ML estimates for real and hypothetical materials (not calculations)

Mg$_2$AgAu$_2$ (P4/mbm, tetragonal) / ML-r²SCAN / formation energy: -0.40 eV/atom
Nb3VAg4S12 (Pnma), (101) surface, from the bulk band edges / ML-HSE06 / ionisation energy: 5.82 eV
a-Hf–Zr–Ta–O–N (25.8 at.% Hf, 6.7 at.% Zr, 4.9 at.% Ta, 33.2 at.% O and 29.4 at.% N) / ML-r2SCAN+rVV10 (remark: a learned potential made the glass) / formation energy per atom: -2.67 eV/atom
CoNi$_2$PtN (P4/mmm, tetragonal) / ML-r²SCAN / bare plasma frequency ω$_{pl}$: 3.76 eV
Sr$_{24}$Sn$_3$SiO$_{32}$ (Pm-3m, cubic) / ML-r²SCAN / formation energy: -2.81 eV/atom
InGaAs (In content 81.25%)/CdSTe (Te content 25%) interface (substrate: GaAs$_{0.0625}$Sb$_{0.9375}$(001)) / ML-HSE06 + SOC (remark: this method failed a lab check) / VBO (In$_{0.8125}$Ga$_{0.1875}$As − CdS$_{0.75}$Te$_{0.25}$): 0.66 eV
Zr2Ti3RbN6 (C2/m) / ML-r²SCAN / bare plasma frequency ω$_{pl}$: 3.86 eV
TbCe$_2$YP$_4$ (P6$_3$/mmc, hexagonal) / ML-r2SCAN+rVV10 / bulk modulus B$_0$: 84 GPa
cubic CsBr(110)/orthorhombic BaZnF$_4$(010) heterointerface / ML-r2SCAN+rVV10 with HSE06 band edges / VBO (CsBr − BaZnF$_4$): 2.64 eV
YIr$_2$ on GaSb(001) / ML-r²SCAN / interface energy E$_{int}$: 0.50 J/m2
a-Si–B–Al–O–N (21.8 at.% Si, 7.9 at.% B, 7.9 at.% Al, 52.4 at.% O and 10 at.% N) / ML-r2SCAN+rVV10 (remark: a learned potential made the glass) / Young's modulus: 84 GPa
V$_5$Rh$_3$(001) surface (I4/mcm, tetragonal) / ML-r²SCAN / work function: 4.29 eV
BaCaAg$_{12}$O$_8$ (C2/c, monoclinic) / ML-r²SCAN / m$_h$: 2.45 m_0
ZrBi on GaN(0001) / ML-r2SCAN with HSE06 band edges (remark: this method failed a lab check) / n-type Schottky barrier: 0.55 eV
LaMgCoGe2 (I-4m2) / ML-r²SCAN / bulk modulus B$_0$: 80 GPa
ScRh3 on BP(001) / ML-r²SCAN / interface energy E$_{int}$: 0.52 J/m2
Ta$_3$NbCoCu$_{11}$Pd$_4$ (P-6m2, hexagonal) / ML-r²SCAN / formation energy: -0.07 eV/atom
CuMgCrTe$_3$ (R3m, rhombohedral) / ML-HSE06 / predicted band gap: 0.24 eV
BaCa2O3 (P-3m1), (10-12) surface, from the bulk band edges / ML-r²SCAN / ionisation energy: 3.76 eV
amorphous Si78Ca15B7 oxide / ML-r²SCAN (remark: a learned potential made the glass) / total dielectric constant (electronic + ionic): 5.12
Y$_3$Ir$_2$PtIn$_3$(10-11) surface (P-62m, hexagonal) / ML-r²SCAN / work function: 3.58 eV
MnIn$_4$GeSe$_4$S (I222, orthorhombic) / ML-r2SCAN+rVV10 / G-modulus: 14.2 GPa
P42/mmc PtS(101) on P-43m Cu3TaTe4(110) / ML-r2SCAN+rVV10 with HSE06 band edges / VBO (PtS − Cu$_3$TaTe$_4$): -0.25 eV
KErSe2 (R-3m), Er vacancy, in the growth that favours it most / ML-r2SCAN+rVV10 with HSE06 band edges (remark: further charges may be stable) / formation energy for E$_F$ in the middle of the band gap: 1.78 eV